Machine-learning estimates for known or invented materials

We ran ML-HSE on P₈H₁₀ZnN₁₂ in #2 and found that its predicted energy gap is 5.43 eV.
We ran ML-r²SCAN on NbPd₈Ga₂ in #12 and found that its predicted energy gap is 0.00 eV.
We ran ML-r²SCAN on Pd₉PtAs₂ in #123 and found that its plasma frequency is 2.99 eV.
We ran an ML model of a dielectric-dependent hybrid + spin-orbit coupling on the interface of β-Al₀.₅In₀.₂₅Ga₁.₂₅O₃ with β-(AlₓGa₁₋ₓ)₂O₃ (x = 0.75), coherently strained to (001)-oriented β-Al₂O₃ (remark: this method failed a lab check) and found that its valence band offset E_v(β-Al₀.₅In₀.₂₅Ga₁.₂₅O₃) − E_v(β-Al₁.₅Ga₀.₅O₃) is 0.45 eV.
When the InBi/Si(111) contact, with Sn segregation is calculated with ML-r²SCAN, the areal energy density of the interface is 0.57 J/m².
When ZnCdP8Se10 in Cc is calculated with ML-HSE, the predicted energy gap is 2.39 eV.
When Y2PdZn3Ga4 in P-4m2 is calculated with ML-r²SCAN, the bulk modulus is 94 GPa.
When MgSnTe₂ in #156 is calculated with ML-HSE, the predicted energy gap is 1.46 eV.